Estimated by a model fitted to DFT

| crystal | symmetry | system | theory | remark | result |
|---|---|---|---|---|---|
| wurtzite ZnO | P63mc | Hf on Zn's site next to Ta on Zn's site | ML-hybrid DFT (HSE06) | shallow levels aren't counted | transition level above valence band (+5/+4) 1.24 eV |
| C-type Sc2O3 | - | interstitial Na atom paired with a Ga atom occupying a Sc lattice site (Na_i–Ga_Sc) | ML-predicted hybrid DFT (HSE06) | shallow levels aren't counted | transition level above valence band (+2/+1) 0.2 eV |